Estimates for ideal, clean interfaces

| crystal | theory | remark | work of separation W_sep [J m-2] |
|---|---|---|---|
| Al3Sc(111) coating on TiO2(110) (rutile type) | estimated r2SCAN+rVV10 | this method failed a lab check: a work of adhesion's change between two substrates | 1.83 |